Wherever a method is named below, the value is a machine-learned estimate of what it would give, not a calculation or measurement. Some random noise has been added.

Within ML-predicted HSE06, the binding energy (positive if they attract) (between neutral defects) for Sc on Ge's site next to interstitial B in zinc-blende SiGe (F-43m, an ordered alloy) comes to 4.2 eV.
Question: For the defect in Si-I made by adding an extra Fe atom between lattice sites to the Be4V complex (remark: all defects neutral), what is the incremental interstitial binding energy in ML-predicted HSE06? Answer: 2.6 eV.
Estimated binding energy of the complex (energy released on pairing) for neutral pair from neutral constituents for the (Nb_Ge–Nb_Ge) defect complex in zinc-blende Si0.5Ge0.5 (chemically ordered alloy) (ML-predicted HSE06): about 1.0 eV.
Here the total neutral-cluster binding energy for the dopant-decorated vacancy TeAs2V in diamond-cubic Ge (Fd-3m) is given by ML-predicted HSE06 as about 5.7 eV.
What does ML-predicted HSE06 give for the association energy for neutral defects (positive if bound) of the (Pd_Ge + Sb_Ge) complex in diamond-cubic Ge? 1.4 eV.
The ML-predicted HSE06 functional places the trap binding energy (last interstitial only, all species neutral, positive if trapped) for the O interstitial bound to the vacancy-dopant cluster N4V in diamond-cubic Ge (Fd-3m) at about 1.4 eV.
We report the ML-predicted HSE06 binding energy (positive if they attract) (between neutral defects) for a complex of rhenium on a lattice site and antimony on a lattice site in elemental silicon as 1.6 eV.
Within the ML-predicted HSE06 approximation, the total vacancy-dopant binding energy for a monovacancy with one S and three Ga substituted in its first shell in diamond cubic Si (remark: all defects neutral) takes the value 7.18 eV.
The entry for the Sn3V complex in diamond cubic silicon after capturing Au at an interstitial site records the ML-predicted HSE06 interstitial detachment energy (cost of moving the added interstitial far from the cluster, all species neutral) as 3.2 eV.
The ML-predicted HSE06 number for the pair binding energy (neutral defects, energy cost of separating the pair) of a complex of an interstitial B atom and an interstitial N atom in diamond-cubic Ge (Fd-3m) is about 3.4 eV.
The binding energy (positive if they attract) (between neutral defects) for the complex formed by chlorine on a lattice site and interstitial aluminum in Si, according to ML-predicted HSE06, is 3.02 eV.
Our ML-predicted HSE06 estimate of the binding energy of the complex for neutral pair from neutral constituents (positive if bound) for the V_Si-Sr_Si complex in zinc-blende Si₀.₅Ge₀.₅ (alloy with ordered site occupancy) is about 2.9 eV.
For Si-I containing the W_i defect attached to a vacancy whose nearest neighbours include four Ga (remark: all defects neutral), we find the ML-predicted HSE06 interstitial trapping energy to be 1.94 eV.
